Estimates for ideal, clean interfaces

ML-predicted r2SCAN+rVV10 gives the TiAl(110)/BaZrO$_{3}$(110) interface (remark: this method failed a lab check: work of separation) a work of separation of 1.6 J/m².

ML-predicted r2SCAN+rVV10 gives the hexagonal MoS$_{2}$(0001)/SrCu$_{2}$O$_{2}$(100) interface a work of separation of 0.7 J/m².

ML-predicted r2SCAN+rVV10 predicts that the NbAu$_{2}$(10$\bar{1}$0)/BiTi$_{8}$O$_{7}$(010) interface has a work of separation of 3 J/m².

ML-predicted r2SCAN+rVV10 predicts that Na(110) on Re-ended ReB2(0001) (rhenium diboride structure) (remark: this method has passed no lab check, and failed one on pairs that react) has a work of separation of 1.5 J/m².

ML-predicted r2SCAN+rVV10 predicts that the PdGa(100)/Co$_{2}$MnGe(111) interface has a work of separation of 3.5 J/m².

ML-predicted r2SCAN+rVV10 gives Pnma GeS(001) on F-43m BeSe(100) a work of separation of 0.4 J/m².

ML-predicted r2SCAN+rVV10 predicts that the YB$_{12}$(110)/CaMoO$_{4}$(001) interface (remark: this method failed a lab check: work of separation) has a work of separation of 2 J/m².

ML-predicted r2SCAN+rVV10 predicts that the tetragonal MoO$_{2}$(001)/ZrTe(10$\bar{1}$0) interface has a work of separation of 0.8 J/m².

ML-predicted r2SCAN+rVV10 predicts that the AlNbO$_{4}$(110)/Cs$_{2}$TeCl$_{6}$(110) interface has a work of separation of 0.3 J/m².

ML-predicted r2SCAN+rVV10 predicts that the RuO$_{2}$(101)/Ti$_{2}$C(111) interface has a work of separation of 6.5 J/m².

ML-predicted r2SCAN+rVV10 predicts that the HfMo$_{2}$(110)/Ti(10$\bar{1}$1) interface has a work of separation of 4.8 J/m².

ML-predicted r2SCAN+rVV10 gives R-3m RbLaO2(10-14) on I4/mmm Ca4Sb2O(001) a work of separation of 0.6 J/m².

ML-predicted r2SCAN+rVV10 predicts that the Ti$_{3}$Se$_{4}$(10$\bar{1}$0)/Mo$_{3}$Te$_{4}$(10$\bar{1}$1) interface has a work of separation of 1.1 J/m².

ML-predicted r2SCAN+rVV10 predicts that Pnma Ca2Sn(001) on Imm2 SrSi6N8(010) has a work of separation of 1.7 J/m².

ML-predicted r2SCAN+rVV10 predicts that the PdGe(111)/Li(100) interface has a work of separation of 2.2 J/m².

ML-predicted r2SCAN+rVV10 gives the Pd$_{2}$Si(10$\bar{1}$0)/Al(100) interface a work of separation of 2.9 J/m².